Learned estimates of DFT results for materials that may not exist.

Mo7C2 (I4/mmm, No. 139); ML-r²SCAN (remark: probably metallic, and in good metals electrons carry most of the heat); minimum lattice thermal conductivity: 1.40 W/(m K)
C7H5NaOS (Pc, No. 7); ML-r²SCAN+rVV10; electron density of states mass: 4.7 m_e
Ti4SiSb2 (Pbam, No. 55); ML-r²SCAN; interband ε2 (2 eV): 16.9
Sc2TeSeS (Pca21, No. 29); ML-r²SCAN+rVV10; vibrational free energy (200 K): 8.4 meV/atom